A fitted model's guesses for possibly hypothetical materials

When the (111) surface of MgCu4Y (F-43m) is calculated with ML-RPBE, the adsorption energy of CO calculated with the RPBE functional is -1.1 eV.

We ran ML-r2SCAN on melt-quenched amorphous Ni–Hf–Co (67 at.% Ni, 27 at.% Hf and 6 at.% Co) (remark: a learned potential made the glass) and found that its energy of formation ΔEf is -0.3 eV per atom.